Estimates from a network trained on simulations for known or invented materials (not simulated directly)

ML-r2SCAN run on amorphous Fe76B24 oxynitride with 75% N (remark: a learned potential made the glass) finished: ε(0) = 15.3
ML-r2SCAN run on non-crystalline GaSiN (atomic ratio Ga:Si:N = 34:59:7, 2.448 g/cc) (remark: a learned potential made the glass) finished: ε(0) = 18.7
ML-r2SCAN run on non-crystalline SiAsTe (atomic ratio Si:As:Te = 39:31:30) (remark: a learned potential made the glass) finished: ε(0) = 13.1
ML-r2SCAN run on amorphous Ta47P29In24 oxide (remark: a learned potential made the glass) finished: ε(0) = 12.1
ML-r2SCAN run on amorphous Si40As24Ge36 (remark: a learned potential made the glass) finished: ε(0) = 17.3
ML-r2SCAN run on amorphous La63In37 oxide (remark: a learned potential made the glass) finished: ε(0) = 22.2
ML-r2SCAN run on non-crystalline Ta–Ti–Y–O (18.9 at.% Ta, 7.1 at.% Ti, 5 at.% Y and 69 at.% O) (remark: a learned potential made the glass) finished: ε(0) = 20.8
ML-r2SCAN run on non-crystalline Nb–Si–Hf–O–N (18.3 at.% Nb, 8.2 at.% Si, 6.2 at.% Hf, 52.5 at.% O and 14.8 at.% N) (remark: a learned potential made the glass) finished: ε(0) = 18.2